# Approximate values from a learned model for materials that may not exist

[ML-r²SCAN] Hf2Cr2Ni2RuW in P-3m1: interband ε2 (3 eV) = 20.2
[ML-r²SCAN] RbZnHfO3(OH) in P212121: total infrared intensity = 6286 km/mol
[ML-r²SCAN+U] RbCoInF6 in C2/c: distance to the next valence band of its spin = 0.002 eV
[ML-r²SCAN+U] RbFe2V3O9 in P63/mmc: elastic constant (C12) = 117 GPa
[ML-r²SCAN] Zr3CoN in Cmcm: interband ε2 (2 eV) = 20.4
[ML-r²SCAN+rVV10 with HSE06 band edges] R-3m Sr2NBr (10-14)/P-4m2 InGaSb2 (100) [zincblende (110)] heterojunction: conduction offset (film less substrate) = 1.65 eV
[ML-r²SCAN] Ba2SiPt2O8 in P63/mmc, for T = 300 K: frequency below which heat is carried (90%) = 237 cm-1
[ML-r²SCAN+rVV10] Na2HfZr4Se3O8 in R-3m: highest phonon frequency = 770 cm-1